1. Sr5Sb2Bi2(100) surface (Cmce), from the bulk band edges: ML-r2SCAN+rVV10 VBM depth below vacuum 4.46 eV
2. In2SiO5(10-2) surface (P21/c), from the bulk band edges: ML-DFT-r2SCAN VBM depth below vacuum 7.52 eV